According to ML-r2SCAN+rVV10, the (112) surface of Ca2ZrTe4 (space group Pnma) has an ionization energy of 5.10 eV.

At the ML-r2SCAN level, the (0001) surface of Mg6Al2N5Cl3 (space group R-3m) shows an ionization energy of 5.86 eV.

According to ML-r2SCAN, the (101) surface of Y2Ge2O7 (space group P21/m) has an ionization energy of 7.02 eV.

According to ML-r2SCAN+rVV10, a (10-13)-oriented trigonal KZnAlAs2 surface (space group P3m1) has an ionization energy of 3.80 eV.